Every entry in this file is a machine-learned estimate of what the listed functional would return, not a calculated or measured result. Some random noise has been added.

Property: work of separation (relaxed separated slabs minus the joined interface, per unit area, with the impurity on its preferred side); system: Ag(111)/Ta-ended ε-TaN-type TaN(0001) with 6.4e14 atoms/cm² of Mn between film and substrate (remark: this method has passed no lab check, and failed one on pairs that react); ML-predicted r2SCAN+rVV10 value: 2.9 J/m².
The entry for rock salt-type TaN(001) coated with Ir(111), with 6.2 atoms/nm² of Ti at the boundary (remark: not checked against measurements) records the ML-predicted r2SCAN impurity-modified work of separation as about 2.44 J/m².
The ML-predicted r2SCAN work of separation (relaxed, with the impurity staying on whichever surface gives the lower energy) for the Li(110)/Nb-ended aluminium diboride-type NbB2(0001) interface with 1.3e15 S atoms per square centimetre (remark: not checked against measurements) is 2.1 J/m2.
ML-predicted r2SCAN predicts the film-substrate work of separation (including relaxation, with the impurity remaining on the surface where it is more stable) for the CuAu(101)/4H-type SiC(10-10) junction incorporating a sheet density of 3.2e14 Cl atoms per cm² (remark: not checked against measurements) to be 0.90 J/m2.
In ML-predicted r2SCAN, the relaxed adhesion energy (work per area to split the interface, minimized over which surface keeps the impurity) associated with Tl(0001)/Ti-ended Ti2AlN(0001) (211 MAX structure) with N at 0.89 monolayer coverage between film and substrate (remark: not checked against measurements) is about 0.67 J/m².
The ML-predicted r2SCAN prediction for the work of adhesion (energy per area to part the interface into relaxed surfaces, leaving the impurity where the energy is lower) of the interface between Al3Sc(111) and IrO2(110) (rutile structure) containing 1/2 ML of Zr (remark: not checked against measurements) is 1.59 J/m².
Evaluating the interfacial work of separation for Ag(111) on Mo-ended Mo3Si(001) (A15 structure) with 1.3e15 O atoms per square centimetre where the two meet (remark: not checked against measurements) with ML-predicted r2SCAN gives about 0.6 J/m².
